Estimated by a model fitted to DFT

| compound | theory | remark | result |
|---|---|---|---|
| orthorhombic RuAs2 (010) on trigonal La2O3 (0001) | surrogate r2SCAN+rVV10 | - | work per unit area to separate the interface into two free surfaces 0.67 J m-2 |
| R-3 Mo3Te4(01-12) on Fd-3m Ge(110) | surrogate r2SCAN+rVV10 | this method failed a lab check: work of separation | work per unit area to separate the interface into two free surfaces 0.84 J m-2 |
| tetragonal PtS (101) on cubic Ba2MgWO6 (100) | surrogate r2SCAN+rVV10 | - | work per unit area to separate the interface into two free surfaces 0.9 J m-2 |
| monoclinic CuAl (001) on cubic HfRu (100) | surrogate r2SCAN+rVV10 | - | work per unit area to separate the interface into two free surfaces 4.42 J m-2 |
| C11b TaNi2 (112) on cubic ZnSe2 (100) | surrogate r2SCAN+rVV10 | this method failed a lab check: work of separation | work per unit area to separate the interface into two free surfaces 3.54 J m-2 |
| 413 MAX phase AlTi4N3 (0001) on NaCl-type PaAs (100) | surrogate r2SCAN+rVV10 | - | work per unit area to separate the interface into two free surfaces 3.21 J m-2 |
| monoclinic ZnSiO3 (110) on orthorhombic Sr2Si (100) | surrogate r2SCAN+rVV10 | - | work per unit area to separate the interface into two free surfaces 1.36 J m-2 |
| TiSi2 (010) [Cmcm] on cubic Fe (110) | surrogate r2SCAN+rVV10 | - | work per unit area to separate the interface into two free surfaces 4.55 J m-2 |
| face-centered cubic Al (100) on cubic LiBr (100) | surrogate r2SCAN+rVV10 | this method failed a lab check: work of separation | work per unit area to separate the interface into two free surfaces 0.29 J m-2 |
| tetragonal Y2BiO2 (103) on orthorhombic LaAsTe (001) | surrogate r2SCAN+rVV10 | this method failed a lab check: work of separation | work per unit area to separate the interface into two free surfaces 0.93 J m-2 |
| B32 LiGa (111) on cubic RuAl (111) | surrogate r2SCAN+rVV10 | - | work per unit area to separate the interface into two free surfaces 3.75 J m-2 |
| hexagonal Ru7B3 (0001) on orthorhombic AgCu2PS4 (010) | surrogate r2SCAN+rVV10 | this method failed a lab check: work of separation | work per unit area to separate the interface into two free surfaces 2.46 J m-2 |
| Ce (111)/Si-terminated V3Si (111) interface | surrogate r2SCAN+rVV10 | this method has passed no lab check, and failed one on pairs that react | reversible work per unit area to separate the interface into two free surfaces 3.17 J m-2 |
| P63/mcm Zr5Ge3(0001) on P6/mmm NbAu2(10-10) | surrogate r2SCAN+rVV10 | - | work per unit area to separate the interface into two free surfaces 4.01 J m-2 |
| P6/mmm LaZn5(10-10) on I4/mcm Mo2B(001) | surrogate r2SCAN+rVV10 | - | work per unit area to separate the interface into two free surfaces 3.39 J m-2 |
| Re (0001)/PdSi (111) interface | surrogate r2SCAN+rVV10 | this method has passed no lab check, and failed one on pairs that react | reversible work per unit area to separate the interface into two free surfaces 3.85 J m-2 |
| La(001) on Sr-ended SrHfO3(101) (orthorhombic perovskite structure) | surrogate r2SCAN+rVV10 | this method failed a lab check: a work of adhesion's change between two substrates | reversible work per unit area to separate the interface into two free surfaces 1.14 J m-2 |
| trigonal Ta2C (0001) on rhombohedral CuGaO2 (01-12) | surrogate r2SCAN+rVV10 | this method failed a lab check: work of separation | work per unit area to separate the interface into two free surfaces 2.82 J m-2 |
| Fd-3m C(100) on Fd-3m MgIn2S4(100) | surrogate r2SCAN+rVV10 | - | work per unit area to separate the interface into two free surfaces 3.04 J m-2 |
| simple cubic Po (100) on hexagonal Zr5Si3 (10-10) | surrogate r2SCAN+rVV10 | - | work per unit area to separate the interface into two free surfaces 2.44 J m-2 |
| cubic ScPd3 (111) on hexagonal Ti (10-11) | surrogate r2SCAN+rVV10 | - | work per unit area to separate the interface into two free surfaces 4.01 J m-2 |
| P63/mmc CrSb(0001) on P63/mmc WSe2(0001) | surrogate r2SCAN+rVV10 | this method failed a lab check: work of separation | work per unit area to separate the interface into two free surfaces 0.58 J m-2 |
| Pm-3m YbIn(110) on Fm-3m NaI(110) | surrogate r2SCAN+rVV10 | this method failed a lab check: work of separation | work per unit area to separate the interface into two free surfaces 0.61 J m-2 |
| Nb (110)/Sn-terminated SrSnO3 (010) interface | surrogate r2SCAN+rVV10 | this method failed a lab check: a work of adhesion's change between two substrates | reversible work per unit area to separate the interface into two free surfaces 4.11 J m-2 |
| cubic TbHg (110) on tetragonal NiF2 (110) | surrogate r2SCAN+rVV10 | this method failed a lab check: work of separation | work per unit area to separate the interface into two free surfaces 1.5 J m-2 |
| cubic RbCl (110) on cubic RbBr (110) | surrogate r2SCAN+rVV10 | - | work per unit area to separate the interface into two free surfaces 0.57 J m-2 |
| cubic Co2MnSi (110) on cubic SrTe (100) | surrogate r2SCAN+rVV10 | this method failed a lab check: work of separation | work per unit area to separate the interface into two free surfaces 0.97 J m-2 |
| delafossite PtCoO2 (0001) on cubic SrHg (111) | surrogate r2SCAN+rVV10 | - | work per unit area to separate the interface into two free surfaces 3.56 J m-2 |
| 3C-Ag (110) on L12 ThRh3 (100) | surrogate r2SCAN+rVV10 | - | work per unit area to separate the interface into two free surfaces 2.79 J m-2 |
| trigonal Ta2C (01-11) on hexagonal Zr5Ge3 (10-10) | surrogate r2SCAN+rVV10 | - | work per unit area to separate the interface into two free surfaces 3.6 J m-2 |
| Fm-3m Au(110) on R-3m Sr2NI(0001) | surrogate r2SCAN+rVV10 | this method failed a lab check: work of separation | work per unit area to separate the interface into two free surfaces 0.4 J m-2 |
| hexagonal Ru7B3 (0001) on rhombohedral SrSn2As2 (0001) | surrogate r2SCAN+rVV10 | - | work per unit area to separate the interface into two free surfaces 2.31 J m-2 |